These calculated values have been blurred a little, so none is exact.

This section concerns the (Va<sub>O</sub>–N<sub>O</sub>) defect complex in corundum (alumina), whose (3+/2+) level relative to the valence band maximum in approximate DFT-r2SCAN is about -0.4 eV.
The value we adopt for the approximate DFT-HSE06 (5+/3+) level relative to the valence band maximum of N on O's site next to P on Si's site in ZrSiO4 (I41/amd) (remark: N_O–P_Si(+5) may not be converged; the host may rearrange around N_O–P_Si(+3); the host may rearrange around N_O–P_Si(+5)) is 0.0 eV.
For the (Va<sub>N</sub>–Li<sub>Ga</sub>) defect complex in gallium nitride, approximate DFT-HSE06 gives the (+/−) level relative to the valence band maximum as 1.27 eV.
If you need the (+/0) level relative to the valence band maximum for the (Hf<sub>Zr</sub>–Ge<sub>Zr</sub>) defect complex in baddeleyite (zirconia), approximate DFT-r2SCAN gives 0.39 eV.
Turning to the (Cu<sub>i</sub>–Mg<sub>Al</sub>) defect complex in α-alumina (remark: Mg_Al–Cu_i(+2) can rearrange into a lower defect; Mg_Al–Cu_i can rearrange into a lower defect), the approximate DFT-HSE06 (2+/+) level relative to the valence band maximum amounts to 1.1 eV.
This section concerns the (Va<sub>O</sub>–N<sub>O</sub>) defect complex in bixbyite scandium oxide, whose (+/0) level relative to the valence band maximum in approximate PBE0 is about 4.34 eV.
The approximate DFT-r2SCAN number for the (+/−) level relative to the valence band maximum of the (Cu<sub>i</sub>–Zr<sub>Hf</sub>) defect complex in baddeleyite-type hafnium oxide is about 3.66 eV.
For reference, the approximate PBE0 (2+/0) level relative to the valence band maximum for the (Zr<sub>In</sub>–N<sub>O</sub>) defect complex in bixbyite indium oxide is about 1.98 eV.
